monoclinic C₇H₉BrOS (P2₁/c) was studied in ML-r²SCAN+rVV10, where its valence-band hole effective mass equals 6.8 mₑ. orthorhombic KLuZnS₃ (Cmcm) was studied in ML-r²SCAN+rVV10, where its valence-band hole effective mass equals 0.84 mₑ. triclinic Na₃PF₁₂ (P-1) was studied in ML-DFT (r2SCAN), where its valence-band hole effective mass equals 23.7 mₑ. monoclinic C₁₂H₁₄HgN₃O₃S (Pc) was studied in ML-r²SCAN+rVV10, where its valence-band hole effective mass equals 7.2 mₑ. tetragonal YAgOSe (P4bm) was studied in ML-DFT (r2SCAN), where its valence-band hole effective mass equals 0.72 mₑ. Within ML-r²SCAN+U+rVV10, monoclinic KYFeI₆ (C2) is found to have a valence-band hole effective mass of 6.1 mₑ. Be4SiAs2Se3 (I-4m2) was studied in ML-DFT (r2SCAN), where its valence-band hole effective mass equals 0.42 mₑ. Within ML-r²SCAN+U, monoclinic V(AsO₄)F (C2/m) is found to have a valence-band hole effective mass of 10.0 mₑ.